Machine-learning estimates, not calculations

compound & method & remark & work of separation [J/m²] \\
\hline
P6/mmm MgB2(0001) on I4/mmm Th2N2Te(103) & ML-r2SCAN+rVV10 & this method failed a lab check: work of separation & 2.37 \\
Au(111)/TaN-terminated Ta$_2$N(11−21) stack & ML-r2SCAN+rVV10 & this method has passed no lab check, and failed one on pairs that react & 3.12 \\
P-3m1 Co2AlSi2(11-20) on P4/mcc NbTe4(110) & ML-r2SCAN+rVV10 & - & 1.17 \\
Pa-3 CuS2(100) on Fm-3m HoS(100) & ML-r2SCAN+rVV10 & - & 1.64 \\